Estimates, from a fitted model

# ML-estimated bandgap [electron-volts]; ML-estimated volume per atom [Å³ per atom]; ML-estimated enthalpy of formation from the elements [eV/atom]
Ag1.7Cu1.3PS4: 2.43 19.5 -0.33
Br0.9H0.1: 2.24 31 -0.02
ErCrS3: 1.11 18.4 -1.61
SrSc2Se3.8S0.2O12: 4.92 15.2 -2.08
SnMgBaS4: 2.82 27 -1.43
Eu0.1Pr1.9O3: 4.19 16.2 -3.71
TbZnCsS3: 3.26 27 -1.79
MoPr6O12: 2.85 15.2 -3.40
Sn0.9Ge0.1AlBO4: 3.76 11.3 -2.58
Ba0.9Mg0.1O: 4.18 20 -2.87
KPC2N2: 5.42 17.8 -0.23
Ba4Ag0.2Li0.8Ga5Se12: 2.51 28 -1.41
Sb2Te1.57Se1.43: 0.36 30 -0.19
Cu2W0.94Mo0.06SeO7: 2.50 12.9 -1.33
Cu4AgGaSe4: 1.21 19.7 -0.31
Rb0.01K0.99Br: 7.22 36 -2.04
SnSe0.53S0.47: 0.96 25 -0.49
RbSiI3: 2.16 41 -0.90
Cd0.75Zn0.25Te: 1.63 32 -0.52
SiSnTe3: 0.73 31 -0.23
Ba4SrO5: 4.11 20 -2.89
ErS0.92Se0.08FO3: 5.17 14.8 -2.77
Ni0.635Al0.031In0.589Ge0.375S2: 1.55 20 -0.60
SnCuO3: 2.73 11.8 -1.44
Ba3Lu4Zn3S5O7: 3.70 17.7 -2.73
Al2S2.95Se0.05: 3.94 17.9 -1.35
K3Nd5Si3Se15: 2.42 28 -1.57
Zr0.9Mo0.1W2O8 (P213): 3.87 17.4 -2.57
La2K2Sb2Se9: 1.48 29 -1.17
Zn2GeSe4: 2.11 24 -0.64
FeGeAs2 (I-42d): 0.44 19.5 -0.10
Cu2AgTaSe4: 2.27 24 -0.53